Properties predicted by machine learning for possibly hypothetical materials (not calculations)

crystal	symmetry	system	functional	remark	result
Ca2 Cl1 Cu1 O2	No. 166	-	ML-DFT-r2SCAN	-	electron effective mass 1.09 m_e
Nd2Fe(SO4)2(TeO3)2	P-1	(010) surface, from the bulk band edges	ML-DFT-HSE06	4f levels left out	VBM depth below vacuum 6.21 eV
Nb2 Si1	No. 70	-	ML-DFT-r2SCAN	-	estimated bandgap energy 0.00 eV
Br3 Eu1 I3 Rb4	No. 2	-	ML-DFT-HSE06	-	estimated bandgap energy 3.08 eV
B2 Fe3 Ir1	No. 12	(11-2) facet	ML-DFT-r2SCAN	-	WF 4.93 eV
BAs (110)–Pt₅Ga₃ interface	-	-	ML-DFT-r2SCAN	-	areal energy density of the interface 0.97 J m⁻²
NaZrF₆·4H₂O	No. 14	-	ML-r2SCAN+rVV10 and HSE06	-	static dielectric constant ε0 5.63
monolayer Sb2Te3 on CoSi2(110)	-	-	ML-r2SCAN+rVV10	-	unrelaxed W_sep 1.19 J m⁻²
CsRaSi9As7	P-1	-	ML-DFT-HSE06	-	estimated bandgap energy 1.38 eV
joséite-B (Bi₄Te₂S)	-	neutral S-site vacancy (V_S), S-rich chemical potentials	ML-DFT-r2SCAN	-	E_f 1.90 eV
48.2P₂O₅·18.7Al₂O₃·11.6In₂O₃·21.4ZnO glass	-	-	ML-r2SCAN+rVV10	a learned potential made the glass	material density 3.25 g/cm3
GaN (000-1)–Ti₃Ga interface	-	-	ML-DFT-r2SCAN	-	areal energy density of the interface -1.69 J m⁻²
Lu2 Mg1 Te4	No. 227	Te-site vacancy (V_Te)	an ML model of the study of a defect (r2SCAN+rVV10, against HSE06's band edges)	further charges may be stable	E_f(defect) at EF = (EV + EC)/2 for the most favorable chemical potentials 1.44 eV
N2 Ta1 Zr1	No. 123	(111) facet	ML-DFT-r2SCAN	-	WF 3.30 eV
ZnS0.25Se0.75/GaAs0.75P0.25 on GaAs(001)	-	-	ML-HSE06 + SOC	this method failed a lab check	conduction band offset ΔEc (positive if lower in ZnS₀.₂₅Se₀.₇₅) 0.01 eV
film of Ta (110) on spinel-type ZnAl₂O₄ (001)	-	-	ML-r2SCAN+rVV10 with HSE06 band edges	-	Schottky barrier Φn 1.91 eV
31Ta₂O₅·59.2SiO₂·9.9Y₂O₃ glass	-	-	ML-DFT-r2SCAN	a learned potential made the glass	ΔEf -3.05 eV atom⁻¹
LaAl₀.₇₅Sc₀.₂₅O₃/K₀.₅Ag₀.₅Ta₀.₇₅Sb₀.₂₅O₃, coherently strained to (001)-oriented LaAl₀.₅Ga₀.₅O₃	-	-	an ML model of a dielectric-dependent hybrid + SOC	this method failed a lab check	conduction band offset ΔEc (positive if lower in LaAl₀.₇₅Sc₀.₂₅O₃) -2.09 eV
Ge2 Na2 S5	No. 63	-	ML-rev-vdW-DF2	-	estimated bandgap energy 2.34 eV
magnesium tetrafluoroborate	No. 12	-	ML-r2SCAN+rVV10	-	estimated bandgap energy 7.71 eV
Cl8 Pu2 Sr1	No. 12	-	ML-r2SCAN+U+rVV10	-	valence-band hole effective mass 24.2 m_e
BaTiO₃ (110) (P4mm) on a CuGaS₂ (101) (I-42d) substrate	-	-	ML-r2SCAN+rVV10 with HSE06 band edges	-	valence band offset ΔEv (positive if lower in CuGaS₂) -2.42 eV
amorphous SiO2/HfO2 with an oxide layer of Sc, at 10.9×10¹⁴ cations/cm²	-	-	ML-DFT-r2SCAN	a learned potential made the glass; this method failed a lab check; the HfO2 is largely crystalline	threshold-voltage change (ΔVTH) -0.118 V
Cu1 Mg1 Ni8 Sn5	No. 123	-	ML-DFT-r2SCAN	-	ΔHf -0.11 eV atom⁻¹
amorphous B76Y10La8Sc6 oxide	-	-	ML-DFT-r2SCAN	a learned potential made the glass	ΔEf -2.94 eV atom⁻¹
Ir₃Mg/SiO₂ stack	-	-	ML-DFT-r2SCAN	a learned potential made the glass	rigid work of separation 1.31 J m⁻²
La (0001) (P6₃/mmc)/ZnSe (111)A (F-43m) interface	-	-	ML-r2SCAN+rVV10 with HSE06 band edges	this method failed a lab check	Schottky barrier Φn 0.51 eV
Au2 O16 Sr3 Te2 Zr3	No. 5	-	ML-DD-r2SCANH with spin-orbit coupling	-	estimated bandgap energy 4.10 eV
SnAs2	Pnma	-	ML-DFT-r2SCAN	-	ion-clamped dielectric constant (r²SCAN) 14.4
copper aluminum disulfide	No. 122	substitutional Gd on the Cu site (Gd_Cu)	ML-DFT-HSE06	further charges may be stable; 4f levels left out	(−1/0) CTL above the VBM 2.78 eV
BaSrNi2F8	P2	-	ML-r2SCAN+U	-	electron effective mass 20.7 m_e
Li2 O4 Pd3	No. 71	-	ML-DFT-r2SCAN	-	K0 126 GPa